Surrogate-model predictions for possibly hypothetical materials (not first-principles results):

Formula; Space group; System; Functional; Remark; Result
cubic perovskite AgZnF3(100) surface; -; from the bulk band edges; ML-HSE06 hybrid DFT; -; ionization energy 7.7 eV
ZrB2/β-Ga2O3 (-201) interface; -; -; ML-r2SCAN meta-GGA; -; interface energy -1.5 J/m²
amorphous Zn57Ge43 oxide; -; -; ML-r2SCAN+rVV10; a learned potential made the glass; density 5.0 g/cm³
KCr20S32; C2/m; -; ML-r2SCAN meta-GGA; -; bulk modulus 48 GPa
TlBr (110)/SiO2 (110) [I-42d] junction; -; -; ML-r2SCAN+rVV10; this method failed a lab check; work of separation 1.1 J/m²
tetragonal Mg2HgBeS4; No. 121; -; ML-r2SCAN+rVV10; -; energy of formation -1.2 eV/atom
Ni2GaAlS5; P-3m1; neutral S vacancy, S-rich; ML-r2SCAN+rVV10; -; defect formation energy 2.4 eV
TiS on AlP(001); -; -; ML-r2SCAN meta-GGA; -; interface energy 0.9 J/m²